| Formula | Method | Remark | VBM of the film relative to the substrate [eV] |
|---|---|---|---|
| Pnma BaCu2Se2(001) on R-3m SrCN2(01-12) | ML-r2SCAN+rVV10 with HSE06 band edges | - | 1.4 |
| CdZnTe2(100) [zincblende (110)] deposited on hexagonal MoTe2(0001) | ML-r2SCAN+rVV10 with HSE06 band edges | - | -0.2 |
| Bi2GeO5(110) deposited on WSe2(0001) | ML-r2SCAN+rVV10 with HSE06 band edges | - | -1.0 |
| SrTiO3(100) deposited on PtS(101) | ML-r2SCAN+rVV10 with HSE06 band edges | - | -1.8 |
| MgO2H2(0001) deposited on BiGaO3(010) | ML-r2SCAN+rVV10 with HSE06 band edges | - | -1.3 |
| Ag2BaS2(0001) deposited on TeO2(100) | ML-r2SCAN+rVV10 with HSE06 band edges | - | 1.3 |
| BeF2(10-10) deposited on Ba2SnO4(001) | ML-r2SCAN+rVV10 with HSE06 band edges | - | -4.3 |
| GeSb2Te4(0001) deposited on BaTe2(100), lattice match 2 | ML-r2SCAN+rVV10 with HSE06 band edges | - | -0.1 |
| RbTmO2(0001) deposited on TcP3(100) | ML-r2SCAN+rVV10 with HSE06 band edges | 4f levels left out | 0.0 |
| LaCuOS(102) deposited on YF3(010) | ML-r2SCAN+rVV10 with HSE06 band edges | - | 6.0 |
| Fdd2 PtF4(010) on Pa-3 MgSe2(100) | ML-r2SCAN+rVV10 with HSE06 band edges | - | -1.5 |
| cubic CdSe(110) deposited on SnO2(100) | ML-r2SCAN+rVV10 with HSE06 band edges | - | 2.2 |
| TlInSe2(100) deposited on ZnSiO3(110) | ML-r2SCAN+rVV10 with HSE06 band edges | - | 2.9 |
| Pm-3m BaZrO3(100) on Ia-3 Dy2O3(110) | ML-r2SCAN+rVV10 with HSE06 band edges | 4f levels left out | 0.2 |
| P-3c1 Mg4Ta2O9(0001) on Fddd RuAl2(111) | ML-r2SCAN+rVV10 with HSE06 band edges | - | -5.1 |
| RbCl(110) deposited on Mg2Si(111) | ML-r2SCAN+rVV10 with HSE06 band edges | - | -5.2 |
| Cs2S3(010) deposited on SiC(110) [F-43m], lattice match 3 | ML-r2SCAN+rVV10 with HSE06 band edges | - | 0.5 |
| TiPtGe(110) deposited on TiO2(110) [P42/mnm] | ML-r2SCAN+rVV10 with HSE06 band edges | - | 2.7 |
| MgAl2C2(0001) deposited on Ga4GeO8(20-1) | ML-r2SCAN+rVV10 with HSE06 band edges | - | 4.1 |
| MgWO4(010) deposited on BP(110) | ML-r2SCAN+rVV10 with HSE06 band edges | - | -3.0 |
| hexagonal BN(0001) deposited on ZnGeAs2(100) | ML-r2SCAN+rVV10 with HSE06 band edges | - | -2.1 |
| I41/amd BaCu2O2(112) on F-43m BN(100) | ML-r2SCAN+rVV10 with HSE06 band edges | - | -0.1 |
| GaSe(0001) [P63/mmc] deposited on PtAlSe2(110) [I-42d] | ML-r2SCAN+rVV10 with HSE06 band edges | - | 0.2 |
| TeO2(101) deposited on BaS(100) | ML-r2SCAN+rVV10 with HSE06 band edges | - | -1.2 |
| As2Te3(100) deposited on Si3Ge(112) [diamond structure (110)] | ML-r2SCAN+rVV10 with HSE06 band edges | - | 0.0 |
| P-62m NaO(10-10) on P21/m V2O5(001) | ML-r2SCAN+rVV10 with HSE06 band edges | - | 1.4 |
| NaCl(100) deposited on BaSe(100) | ML-r2SCAN+rVV10 with HSE06 band edges | - | -2.7 |
| SrNb2O6(101) deposited on Si2N2O(110) | ML-r2SCAN+rVV10 with HSE06 band edges | - | -1.3 |
| Pnma YF3(010) on Pnnm RuSb2(110) | ML-r2SCAN+rVV10 with HSE06 band edges | - | -5.9 |
| AgInS2(101) deposited on ZrCl2(0001) | ML-r2SCAN+rVV10 with HSE06 band edges | - | -1.4 |
| Fm-3m BaF2(111) on P42/mnm MgF2(110) | ML-r2SCAN+rVV10 with HSE06 band edges | - | 0.8 |
| BaGeO3(001) deposited on MnPS3(001) | ML-r2SCAN+rVV10 with HSE06 band edges | - | -0.1 |